# Neural-network predictions for materials that may not exist

At the ML-HSE level, Na₂Be₆Nb₂O₉(PO₄)₂ (P3̄m1, #164) shows an electronic polarizability volume of 32.0 Å³ per formula unit. According to ML-HSE, La₄Sn₈SbAs₃O₂₄ (P1̄, #2) has an electronic polarizability volume of 58.5 Å³ per formula unit. According to ML-r²SCAN, CaPd(LuO3)2 (R-3) has an electronic polarizability volume of 17.7 Å³ per formula unit. According to ML-r²SCAN, Pb2MgSe3 (P-3) has an electronic polarizability volume of 29.8 Å³ per formula unit. According to ML-r2SCAN+U and HSE06, Sr₃MgCoO₆ (C2/c, #15) has an electronic polarizability volume of 17.5 Å³ per formula unit. According to ML-r²SCAN, Na₂GaAlO₄ (I4̄, #82) has an electronic polarizability volume of 8.7 Å³ per formula unit. At the ML-r2SCAN and r2SCAN+rVV10 level, C3H5As5O3Zn (Cc) shows an electronic polarizability volume of 28.6 Å³ per formula unit. According to ML-r2SCAN+U and HSE06, TlSb₃(SeO₄)₂(OH)₆ (R3̄m, #166) has an electronic polarizability volume of 32.9 Å³ per formula unit. At the ML-r2SCAN and r2SCAN+rVV10 level, CsLiO (I4/mmm, #139) shows an electronic polarizability volume of 6.20 Å³ per formula unit. According to ML-HSE, YNaSeTe (P2₁, #4) has an electronic polarizability volume of 16.9 Å³ per formula unit. According to ML-r²SCAN, ZnBeTe₂ (R3m, #160) has an electronic polarizability volume of 16.6 Å³ per formula unit. According to ML-HSE, SrBa₂V₂O₈ (P2₁, #4) has an electronic polarizability volume of 21.1 Å³ per formula unit.